# ML estimates

CsNa7As4Au4 [P212121], (011) surface / ML-r2SCAN / valence band maximum below the vacuum level: 2.83 eV
LuAlTe5 [I-4], (100) surface / ML-r2SCAN / valence band maximum below the vacuum level: 5.40 eV